# Properties predicted by machine learning

With an ML model of an optimally tuned hybrid with spin-orbit coupling, we obtain for Fe2Sr5Ba3O11 (F-43m, #216) an estimated Eg of 4.7 eV.
Calculations on TaAm2AlO6 (I4/m, #87) with ML-HSE06 yield an estimated Eg of 1.0 eV.
Calculations on Mn2W2O9 (Pmmn) with ML-HSE06 yield an estimated Eg of 2.2 eV.
Calculations on InClH2 (C2/m, #12) with ML-HSE06+D3 yield an estimated Eg of 3.3 eV.
Calculations on Pd3Ni3ZnMg2O12 (P1, #1) with ML-HSE06 yield an estimated Eg of 2.2 eV.
With ML-HSE06, we obtain for ReY6KB10O28 (P-1, #2) an estimated Eg of 2.8 eV.
Calculations on Sc2BiRb3S6 (C2/m, #12) with ML-HSE06 yield an estimated Eg of 3.2 eV.
With ML-HSE06, we obtain for Ba3OS2 (C2/c, #15) an estimated Eg of 3.4 eV.
With ML-HSE06, we obtain for Ge3Se2S4 (I4/mcm, #140) an estimated Eg of 2.5 eV.
With ML-HSE06, we obtain for WTi2Te4Se2 (P3m1) an estimated Eg of 0.0 eV.
With an ML model of an optimally tuned hybrid with spin-orbit coupling, we obtain for CoSc3O6 (Ia-3, #206) an estimated Eg of 3.8 eV.
With ML-HSE06, we obtain for Co5ZnTe8 (F-43m, #216) an estimated Eg of 0.0 eV.
With ML-PBE0, we obtain for Hf3Zn3AlF21 (P42_12, #90) an estimated Eg of 9.2 eV.
Calculations on Zn2MgCa2Si3 (Pm-3m, #221) with ML-HSE06 yield an estimated Eg of 0.0 eV.
With ML-HSE06, we obtain for Zn4(PH2)(OH)2F5 (Pm) an estimated Eg of 5.0 eV.
With ML-G0W0 with spin-orbit coupling, we obtain for Rb2Sr2O3 (Pnma) an estimated Eg of 3.9 eV.
Calculations on Sr3ScCO3F7 (Cmcm, #63) with ML-HSE06 yield an estimated Eg of 7.3 eV.
With ML-HSE06, we obtain for CsMo2O13P3 (P2_1, #4) an estimated Eg of 2.9 eV.
With ML-HSE06, we obtain for LuCoS4 (P2_1/c, #14) an estimated Eg of 1.4 eV.
With ML-HSE06, we obtain for Sn2Cu3S2O13 (R-3, #148) an estimated Eg of 3.6 eV.
Calculations on C9H12N2O (P2_1, #4) with ML-HSE06 yield an estimated Eg of 4.7 eV.
Calculations on CsNSe3 (P2_1, #4) with ML-DD-RSH-CAM with spin-orbit coupling yield an estimated Eg of 2.8 eV.
Calculations on TiMgO3 (I4/m) with ML-HSE06 yield an estimated Eg of 5.0 eV.
Calculations on Cr2YTe6 (P-31m) with ML-HSE06 yield an estimated Eg of 0.0 eV.
Calculations on Zn2RhTe4 (C2/m, #12) with ML-HSE06 yield an estimated Eg of 0.0 eV.
Calculations on C18H15I2NO3 (P-1, #2) with ML-HSE06 yield an estimated Eg of 3.3 eV.
With ML-HSE06, we obtain for LaI2Cl (Cmcm, #63) an estimated Eg of 3.3 eV.
Calculations on AlBe3CuO5 (C2, #5) with ML-HSE06 yield an estimated Eg of 4.1 eV.
Calculations on C3H8ClNO4 (P2_1/c, #14) with ML-HSE06 yield an estimated Eg of 7.3 eV.
Calculations on RaV2As4O14 (P1, #1) with ML-HSE06 yield an estimated Eg of 3.2 eV.
Calculations on CdGaAg8SF8 (P312) with ML-HSE06 yield an estimated Eg of 0.0 eV.
Calculations on Sc3YLi4Te8 (Pbca, #61) with ML-G0W0 with spin-orbit coupling yield an estimated Eg of 1.6 eV.